Formula & Functional & Remark & Work of separation [J/m²] \\
\hline
CuPd(110) bonded to rock salt-structured MgO(110) & ML-r2SCAN+rVV10 & this method failed a lab check & 1.93 \\
Ag(001) bonded to B-ended aluminium diboride-structured TiB$_{2}$(0001) & ML-r2SCAN+rVV10 & this method failed a lab check & 2.81 \\
Rh(111) bonded to TaN-ended ε-Fe2N-structured Ta$_{2}$N(−12−11) & ML-r2SCAN+rVV10 & this method failed a lab check & 5.09 \\
Ce(001) bonded to Li-ended γ-LiAlO2-structured LiAlO$_{2}$(101) & ML-r2SCAN+rVV10 & this method failed a lab check & 1.09 \\
Pt3Sn(111) on YTaO4(010) (M′-fergusonite structure) & ML-r2SCAN+rVV10 & this method failed a lab check & 0.62 \\
Pd(111) bonded to TaN(11−20) (ε-TaN type) & ML-r2SCAN+rVV10 & this method failed a lab check & 2.60 \\
K(110) bonded to SiC(11−20) (4H type) & ML-r2SCAN+rVV10 & this method failed a lab check & 0.98 \\
CuAu(101) on NaTaO3(120) (orthorhombic perovskite structure) & ML-r2SCAN+rVV10 & this method failed a lab check & 0.59 \\
Al$_{3}$Sc(111) bonded to scheelite-structured SrMoO$_{4}$(112) & ML-r2SCAN+rVV10 & this method failed a lab check & 0.91 \\
Au(001) on NaF(110) (rock salt structure) & ML-r2SCAN+rVV10 & this method failed a lab check & 0.53 \\
AgMg(110) bonded to rhombohedral oxyfluoride-structured YOF(0001) & ML-r2SCAN+rVV10 & this method failed a lab check & 0.46 \\
Cr(110) bonded to rock salt-structured KCl(001) & ML-r2SCAN+rVV10 & this method failed a lab check & 0.42 \\
Tl(0001) bonded to CrB-structured TaB(101) & ML-r2SCAN+rVV10 & this method failed a lab check & 1.71 \\
TiN(001) bonded to wolframite-structured ZnWO$_{4}$(010) & ML-r2SCAN+rVV10 & this method failed a lab check & 1.10 \\
Cd(0001) bonded to W5Si3-structured Mo$_{5}$Si$_{3}$(101) & ML-r2SCAN+rVV10 & this method failed a lab check & 2.03 \\
CuAu(101) bonded to rock salt-structured ZrN(001) & ML-r2SCAN+rVV10 & this method failed a lab check & 2.35 \\
CoAl(110) bonded to anti-anatase-structured Mo$_{2}$N(100) & ML-r2SCAN+rVV10 & this method failed a lab check & 3.50 \\
Be(0001) bonded to thortveitite-structured Y$_{2}$Si$_{2}$O$_{7}$(111) & ML-r2SCAN+rVV10 & this method failed a lab check & 0.90 \\
Ta(110) bonded to rutile-structured SnO$_{2}$(101) & ML-r2SCAN+rVV10 & this method failed a lab check & 4.58 \\
AgMg(110) on Ta-ended Ta2N(10−11) (ε-Fe2N structure) & ML-r2SCAN+rVV10 & this method failed a lab check & 3.02 \\
Al3Sc(111) on Si3N4(0001) (β-silicon nitride structure) & ML-r2SCAN+rVV10 & this method failed a lab check & 1.98 \\
Co(0001) on W-ended W2B(001) (CuAl2 structure) & ML-r2SCAN+rVV10 & this method failed a lab check & 5.37 \\
Au(001) bonded to fluorite-structured NiSi$_{2}$(110) & ML-r2SCAN+rVV10 & this method failed a lab check & 2.47 \\
Os(0001) on Sc-ended ScB2(0001) (aluminium diboride structure) & ML-r2SCAN+rVV10 & this method failed a lab check & 4.84 \\